Task: estimate the ML-DFT-r2SCAN result for paired Sn-on-Zn and Zn-on-Sn antisites in Zn2Sn2SbAs3 (P212121) (charge: 0).
Answer: formation energy of a pair of neighbouring anti-site defects 0.6 eV

Q: What does ML-r²SCAN+rVV10 with HSE06 band edges give for Cl_S in Rb2AgNbS4 (Fddd) (remark: further charges may be stable)?
A: The acceptor level (0/-) above Ev is 2.8 eV.